Values estimated by a neural network for possibly hypothetical materials (not first-principles results)

crystal & symmetry & case & method & remark & result \\
\hline
amorphous Si64Ti22P14 oxide & - & - & ML-r2SCAN+rVV10 & a learned potential made the glass & Young's modulus (Y) 62 GPa \\
rhombohedral NiMnGe$_2$O$_6$ & R$\bar{3}$, #148 & vacancy-mediated Ni self-diffusion, ion charge: 2, path: the easiest & ML-r2SCAN on a learned potential's paths & - & activation energy for migration 1.7 eV \\
Zn2PbTa2O9 & R-3c & (10-14) surface & ML-r²SCAN & - & ionisation energy 7.0 eV \\
monolayer MoSe2 on NbC(100) & - & - & ML-r2SCAN+rVV10 with HSE06 band edges & this method failed a lab check & E$_c$ − E$_F$ at the interface 0.3 eV \\
La5Si3 on AlGaN2(0001) & - & - & ML-r2SCAN with HSE06 band edges & this method failed a lab check & E$_c$ − E$_F$ at the interface 0.7 eV \\
tetragonal Ti$_3$In$_2$Sn & P4/mmm, #123 & - & ML-r²SCAN & - & shear modulus 64 GPa \\
FrUFe3F15 & P1, no. 1 & - & ML-HSE & - & predicted band gap 2.4 eV \\
trigonal BaSi$_4$O$_9$ & P321, #150 & C substituting for O & ML-r2SCAN with HSE06 band edges & further charges may be stable & (0/−1) level relative to the valence band maximum 3.2 eV \\
Cu (111) on MgGa$_2$O$_4$ (001) & - & - & ML-r2SCAN+rVV10 & this method failed a lab check & work of separation W$_{sep}$ 0.8 J m⁻² \\
rhombohedral TaW$_2$Si$_6$ & R$\bar{3}$m, #166 & - & ML-r2SCAN+rVV10 & - & shear modulus 181 GPa \\
tetragonal BaSrHgSn & P4/nmm, #129 & - & ML-r²SCAN & - & electron effective mass 0.18 m0 \\
In0.5625Al0.1875Ga0.25As0.8125P0.1875/In0.3125Al0.6875As on InP(001) & - & - & ML-HSE06 + spin-orbit coupling & this method failed a lab check & barrier height for holes going from In$_{0.5625}$Al$_{0.1875}$Ga$_{0.25}$As$_{0.8125}$P$_{0.1875}$ to In$_{0.3125}$Al$_{0.6875}$As 0.1 eV \\